MoNi₄/boron arsenide (110) metal-semiconductor junction / ML-DFT-r2SCAN / γ_int 1.19 J/m^2
In₀.₁₈₇₅Al₀.₁₂₅Ga₀.₆₈₇₅As₀.₃₇₅P₀.₆₂₅/cadmium sulfide, (001) orientation, at the in-plane lattice constant of GaAs₀.₃₇₅P₀.₆₂₅ / ML-HSE06+SOC (remark: this method failed a lab check) / valence band offset Ev(first layer) − Ev(second layer) 1.03 eV
amorphous SiO2/HfO2 with an oxide layer of Na, at 10.9×10¹⁴ cations/cm² / ML-DFT-r2SCAN (remark: a learned potential made the glass; this method failed a lab check; the HfO2 is largely crystalline) / ΔVth -1.634 V
Hf₂Ga₃/O-terminated diamond(111) metal-semiconductor junction / ML-DFT-r2SCAN / γ_int -5.56 J/m^2
amorphous Si66P34 oxynitride with 55% N / ML-r2SCAN with HSE06's shift (remark: a learned potential made the glass; this method failed a lab check) / predicted Tauc bandgap Eg 5.10 eV
FrGeF₅ (space group Imma) / ML-DFT-r2SCAN / ε(0) 5.55
ZnPtTeO6 (space group P42nm) / ML-DFT-r2SCAN / direction-averaged phonon thermal conductivity of the isotopically pure crystal at room temperature from the Boltzmann transport equation with r2SCAN 17.5 W/mK
bilayer LaAgP₂Se₆ / ML-r2SCAN+rVV10 (remark: this method failed a lab check) / work of separation 0.261 J/m^2
Na₄CdCl₆ (space group Cmcm), evaluated at temperature T = 300 K / ML-r2SCAN+rVV10 / lattice thermal conductivity without isotope scattering 0.98 W/mK
Rb2TiTe3 (space group Cc) / ML-DFT-r2SCAN / shear modulus of elasticity 5.2 GPa
Li₂ZnSnS₄ (space group I4̄), neutral Li vacancy, Li-rich regime / ML-DFT-r2SCAN / formation energy 3.92 eV
SrSb₂F₁₂ (space group P1̄), C on the Sb site / ML-DFT-HSE06 (remark: further charges may be stable) / acceptor ionization energy (0/-) 3.17 eV
ZnZrAsP (space group I2₁2₁2₁) / ML-DFT-r2SCAN / direction-averaged phonon thermal conductivity of the isotopically pure crystal at room temperature from the Boltzmann transport equation with r2SCAN 6.1 W/mK
Ba₃IrO₅ (space group Pnnm) / ML-DFT-r2SCAN / E_f -2.29 eV per atom
RbCoF3 (space group Pm-3m) / ML-r2SCAN+U / valence-band hole effective mass 17.6 m_0
a-ZrO₂ with a Ta₃Pt metal gate / ML-DFT-r2SCAN (remark: a learned potential made the glass; this method failed a lab check) / gate electrode EWF 3.97 eV